Surrogate-model predictions

P213 CoSi(110) on Fd-3m LaNi2(110) by surrogate r2SCAN+rVV10 => work of separation 3.45 J/m²
Im-3m Ir3Ge7(110) on Fd-3m LaMg2(110) by surrogate r2SCAN+rVV10 => work of separation 2.72 J/m²